None of the values below was calculated or measured; each is a machine-learned estimate of what the named method would yield. Some random noise has been added.

ML-predicted HSE | the vacancy-zinc pair (v(O)–Zn(Ge)) in rutile GeO2 (P42/mnm) | binding energy of the complex (> 0 is attractive) for neutral pair from neutral constituents | 3.88 eV
The ML-predicted HSE result for the binding energy of the complex (positive = bound) for neutral pair from neutral constituents of interstitial Li next to interstitial Pd in anatase TiO2 (I41/amd) is 0.5 eV.
For the binding energy (positive if they attract) (between neutral defects) of a Co–Cr defect pair (Co_i–Cr_i) in ceria (CeO2) (Fm-3m), ML-predicted HSE yields 0.9 eV.
If ML-predicted HSE is used for Br on O's site next to Ti on Sn's site in alpha-SnO (P4/nmm), the resulting association energy (neutral defects, isolated defects minus complex) is 1.3 eV.
The binding energy of the complex for neutral defects (positive = bound) for a Ge–Al defect pair (Ge_Si–Al_i) in quartz (SiO2) (#154), according to ML-predicted HSE, is 3.0 eV.
Entry for Sc in an interstitial position next to P on the N site (Sc_i–P_N) in h-boron nitride: ML-predicted HSE Eb (neutral pair from neutral constituents, positive means attraction) = 1.20 eV.
Within ML-predicted HSE, the binding energy (positive if they attract) (between neutral defects) for a N atom occupying a Te lattice site paired with a C atom occupying a Cd lattice site (N(Te)–C(Cd)) in CdTe (cadmium telluride) comes to about 4.62 eV.
For reference, the ML-predicted HSE complex binding energy (energy cost of separating the pair) for neutral pair from neutral constituents for interstitial Li next to interstitial Ta in β-Ga2O3 (C2/m) is -0.23 eV.
The ML-predicted HSE functional places the binding energy (positive if they attract) (between neutral defects) for Te on O's site next to interstitial Cr in rutile SnO2 (P42/mnm) at 0.7 eV.
The entry for the tantalum–selenium complex (Ta_i–Se_O) in zinc monoxide records the ML-predicted HSE binding energy (energy cost of separating the pair) for neutral defects as about -0.31 eV.
Next is a complex of a Na interstitial and an Au interstitial in zincblende CdTe (F-43m, #216), where ML-predicted HSE puts the binding energy (positive if they attract) (between neutral defects) at 0.95 eV.
In the case of the Na-Pd pair (Na_Hf–Pd_i) in HfO2 (Pca2_1, #29), the E_bind (neutral defects, positive if bound) from ML-predicted HSE is 5.7 eV.
We report the ML-predicted HSE E_bind (neutral defects, positive if bound) for the Co_Al–Bi_La pair in rhombohedral LaAlO3 as 0.57 eV.
